Machine-learning estimates, not calculations

Ag(110) [Fm-3m] with a Ni2Si(101) [Pnma] overlayer by ML-estimated r²SCAN+rVV10 -> work of separation 2.47 J/m2
Pnnm CrB4(001) on Pm-3m Fe4N(110) by ML-estimated r²SCAN+rVV10 -> work of separation 4.5 J/m2